Output of a DFT surrogate for real and hypothetical materials

Calculations on the a-SiO2/a-HfO2 interface with Bi–Li oxide interlayer (cation ratio 50:50, total cation dose 3.6×10¹⁴ cm⁻²) with ML-r²SCAN (remark: a learned potential made the glass; this method failed a lab check; the HfO2 is largely crystalline) yield a ΔVt of -0.961 V. With ML-r²SCAN, we obtain for a-SiO2/a-HfO2 (oxide layer: 75% Dy + 25% Ag) (remark: a learned potential made the glass; this method failed a lab check; the HfO2 is largely crystalline) a ΔVt of -0.685 V. Calculations on amorphous SiO2/HfO2 with an oxide layer of 50% Nb and 50% Tb with ML-r²SCAN (remark: a learned potential made the glass; this method failed a lab check; the HfO2 is largely crystalline) yield a ΔVt of -0.189 V. Calculations on a-SiO2/a-HfO2 (oxide layer: 50% Tb + 50% Li) with ML-r²SCAN (remark: a learned potential made the glass; this method failed a lab check; the HfO2 is largely crystalline) yield a ΔVt of -0.687 V.